{"compound": "amorphous Si67Sc24Y9 oxide", "method": "ML-DFT-HSE06", "remark": "a learned potential made the glass", "predicted electronic gap counting tail states [eV]": 5.73}
{"compound": "amorphous Se₀.₆₂Si₀.₁₅S₀.₁₄Te₀.₀₉", "method": "ML-r2SCAN+D3", "remark": "a learned potential made the glass", "predicted band gap excluding tail states [eV]": 1.72}